Approximate values: calculated results with some random noise added.

As for a Pt2Ge3(100) [Pnma] contact on NaMgAs(101) [P4/nmm] (remark: this method failed a lab check: a barrier's change between two metals on one substrate), the hole barrier with approximate r2SCAN+rVV10 with HSE06 band edges comes out at about 1.31 eV.
Method: approximate r2SCAN with HSE06 band edges; property: hole barrier; structure: the Sc5Si3/InAlAs2(001) contact (remark: this method failed its lab check); value: about 1.58 eV.
For the rhodium silicide/SiGe(001) contact, the hole barrier at the approximate r2SCAN with HSE06 band edges level of theory is about -0.37 eV.
For Pb3Fe deposited on hafnium oxide (remark: a learned potential made the glass; doubtful), the approximate r2SCAN with HSE06 band edges hole barrier is about 3.81 eV.
For CaAl2 on β-Ga2O3(100) (remark: this method failed its lab check), approximate r2SCAN with HSE06 band edges gives the hole barrier as 4.0 eV.
Q: What is the approximate r2SCAN+rVV10 with HSE06 band edges hole barrier for a ruthenium(10-11) [P63/mmc] contact on tantalum oxynitride (100) [P21/c] (remark: this method failed a lab check: a barrier's change between two metals on one substrate)? A: about 2.44 eV.
Our approximate r2SCAN+rVV10 with HSE06 band edges estimate of the hole barrier for a dirhodium phosphide (110) [Fm-3m] contact on magnesium germanium phosphide (110) [I-42d] (remark: this method failed a lab check: a barrier's change between two metals on one substrate) is 1.32 eV.
We consider a titanium hydride (112) [I4/mmm] contact on lithium tantalate (11-20) [R3c] (remark: this method failed a lab check: a barrier's change between two metals on one substrate), for which the approximate r2SCAN+rVV10 with HSE06 band edges hole barrier is about 4.0 eV.
For La3Sn7 on GaAs(001) (remark: this method failed its lab check), the hole barrier expected from approximate r2SCAN with HSE06 band edges is 1.42 eV.
For the hole barrier for crystalline RuTa deposited on zirconia (remark: a learned potential made the glass; doubtful), the approximate r2SCAN with HSE06 band edges value is 4.2 eV.
We consider the lanthanum monotelluride/Ga2AsP(001) contact (remark: this method failed its lab check), for which the approximate r2SCAN with HSE06 band edges hole barrier is 1.18 eV.
In the case of a niobium nitride (100) [Fm-3m] contact on alumina(01-12) [R-3c] (remark: this method failed a lab check: a barrier's change between two metals on one substrate), the hole barrier from approximate r2SCAN+rVV10 with HSE06 band edges is about 4.6 eV.
If you need the hole barrier for monolayer α-In2Se3 (tetrahedral In down) on Zn(10-10) (remark: this method failed a lab check: a barrier's change between two contacts, against spectra), approximate r2SCAN+rVV10 with HSE06 band edges gives about 1.3 eV.
The approximate r2SCAN+rVV10 with HSE06 band edges data give the hole barrier for Fd-3m NdMg2(110) on F-43m BeS(110) (remark: this method failed a lab check: a barrier's change between two metals on one substrate; 4f levels left out) as 2.52 eV.
What does approximate r2SCAN with HSE06 band edges give for the hole barrier of the barium monogermanide/4H-SiC(0001) contact (remark: this method failed its lab check)? 2.2 eV.
Within approximate r2SCAN with HSE06 band edges, the hole barrier for CuTe on AlN(000-1) (remark: this method failed its lab check) comes to 2.25 eV.
In the case of the AuIn2/aluminum phosphide (110) contact (remark: this method failed its lab check), the hole barrier from approximate r2SCAN with HSE06 band edges is 1.48 eV.
